Na5Y4Si4O16F in I-4 | ML-r²SCAN | predicted VBM–CBM gap: 5.60 eV
Ba2Be9ZnS12 in P2/m | ML-r²SCAN | predicted VBM–CBM gap: 2.76 eV
Zr2Mn12Ir3Ru9 in P6/mmm | ML-r²SCAN | predicted VBM–CBM gap: 0.00 eV
Ce2Cd6SiPtRh in P3m1 | ML-r²SCAN | predicted VBM–CBM gap: 0.00 eV